Machine-learning estimates, not calculations

Formula  Functional  Remark  Ideal work of separation [J m⁻²]
CaTe (100) (Fm-3m)/GeTe (11-20) (R3m) stack  ML-predicted r²SCAN+rVV10  -  0.47
ScB12 (111) (Fm-3m)/LaPd3 (111) (Pm-3m) stack  ML-predicted r²SCAN+rVV10  -  3.17
PtCoO2 (0001) (R-3m)/WN (10-10) (P-6m2) stack  ML-predicted r²SCAN+rVV10  -  3.93
BeS (110) (F-43m)/Sr2Nb2O7 (010) (Cmc21) stack  ML-predicted r²SCAN+rVV10  -  0.32
MgAu (110) (Pm-3m)/ZrRu (100) (Pm-3m) stack  ML-predicted r²SCAN+rVV10  -  3
LaTaO4 (100) (P21/c)/CaTiO3 (100) (Pnma) stack  ML-predicted r²SCAN+rVV10  -  1.17
Pd4S (100) (P-421c)/TcP3 (100) (Pnma) stack  ML-predicted r²SCAN+rVV10  this method failed a lab check: work of separation  3.19
Ta3B2 (100) (P4/mbm)/Ir2P (110) (Fm-3m) stack  ML-predicted r²SCAN+rVV10  -  4.87
Fm-3m ScN(100) on Pca21 ZrO2(100)  ML-predicted r²SCAN+rVV10  -  1.68
Pm-3n Nb3Ge(100) on Fm-3m Pt(100)  ML-predicted r²SCAN+rVV10  -  5.91
LuMg (110) (Pm-3m)/NbN (100) (Fm-3m) stack  ML-predicted r²SCAN+rVV10  -  2.91
TiAl3 (001) (I4/mmm)/Ta (100) (Im-3m) stack  ML-predicted r²SCAN+rVV10  -  3.76
TiSi (001) (Pnma)/CsHgF3 (110) (Pm-3m) stack  ML-predicted r²SCAN+rVV10  this method failed a lab check: work of separation  2.31
P63/mmc Co(0001) on Pm-3m VIr3(110)  ML-predicted r²SCAN+rVV10  -  4.46
Ru4Si3 (001) (Pnma)/BaTe (100) (Fm-3m) stack  ML-predicted r²SCAN+rVV10  this method failed a lab check: work of separation  1.29
Nb5Te4 (100) (I4/m)/Zr5Te6 (11-20) (P-3m1) stack  ML-predicted r²SCAN+rVV10  -  0.52